| formula | method | remark | reversible work per unit area to separate the interface into two free surfaces [J m⁻²] |
|---|---|---|---|
| MgO(001) with a Pt₃Sn(111) overlayer | ML-r2SCAN+rVV10 | this method failed a lab check | 0.86 |
| Mg-ended KMgF₃(001) with a Sb(0001) overlayer | ML-r2SCAN+rVV10 | this method failed a lab check | 0.24 |
| WC-ended W₂C(110) with a Rh(001) overlayer | ML-r2SCAN+rVV10 | this method failed a lab check | 5.12 |
| Rh(111) on SnO(001) (litharge structure) | ML-r2SCAN+rVV10 | this method failed a lab check | 2.26 |
| N-ended ε-TaN-structured TaN(112̄1) with an AgMg(110) overlayer | ML-r2SCAN+rVV10 | this method failed a lab check | 1.95 |
| KBr(001) with a Zn(0001) overlayer | ML-r2SCAN+rVV10 | this method failed a lab check | 0.31 |
| B-ended ScB₂(0001) with a TiAl(101) overlayer | ML-r2SCAN+rVV10 | this method failed a lab check | 5.64 |
| V(110) on MgWO4(010) (wolframite structure) | ML-r2SCAN+rVV10 | this method failed a lab check | 1.92 |
| AlN(101̄0) with a V(110) overlayer | ML-r2SCAN+rVV10 | this method failed a lab check | 3.26 |
| LaScO₃(010) with a Zr(0001) overlayer | ML-r2SCAN+rVV10 | this method failed a lab check | 2.35 |
| Sn(100) on C(110) (diamond structure) | ML-r2SCAN+rVV10 | this method failed a lab check | 2.48 |
| Ta₂Si(101) with a Cu(111) overlayer | ML-r2SCAN+rVV10 | this method failed a lab check | 3.72 |
| C-ended Ti₃AlC(111) with an In(101) overlayer | ML-r2SCAN+rVV10 | this method failed a lab check | 2.14 |
| MoSi-ended Mo₃Si(001) with a Cd(0001) overlayer | ML-r2SCAN+rVV10 | this method failed a lab check | 2.11 |
| Mo₂C(110) with a Pd(001) overlayer | ML-r2SCAN+rVV10 | this method failed a lab check | 4.31 |
| RuO₂(101) with a W(110) overlayer | ML-r2SCAN+rVV10 | this method failed a lab check | 4.40 |
| LaInO₃(001) with a W(110) overlayer | ML-r2SCAN+rVV10 | this method failed a lab check | 2.84 |
| ScN(001) with a Pb(111) overlayer | ML-r2SCAN+rVV10 | this method failed a lab check | 0.71 |
| KTaO₃(110) with a Tl(0001) overlayer | ML-r2SCAN+rVV10 | this method failed a lab check | 0.42 |
| Nb(110) on LiNbO3(11−20) (lithium niobate structure) | ML-r2SCAN+rVV10 | this method failed a lab check | 2.51 |
| Cd(0001) on ZrO2(210) (polar orthorhombic hafnia structure) | ML-r2SCAN+rVV10 | this method failed a lab check | 0.70 |
| Sn-ended CaSnO₃(010) with a TiN(001) overlayer | ML-r2SCAN+rVV10 | this method failed a lab check | 2.46 |
| La-ended La₂SiO₅(010) with a CoAl(110) overlayer | ML-r2SCAN+rVV10 | this method failed a lab check | 1.03 |
| Al3Sc(111) on Ti2N(111) (anti-rutile structure) | ML-r2SCAN+rVV10 | this method failed a lab check | 2.43 |